According to ML-r²SCAN, the (001) facet of CaN2Rh (Cmce) has an electron work function of 3.13 eV.
At the ML-GGA-PBEsol level, the (10-14) facet of BaPdAuZn (R3m) shows an electron work function of 3.10 eV.
According to ML-r²SCAN, the (211) surface of RhSn3 (Pm-3m) has an electron work function of 4.30 eV.
At the ML-r2SCAN+rVV10 level, the (112) surface of YRu2GeN (Cmcm) shows an electron work function of 4.20 eV.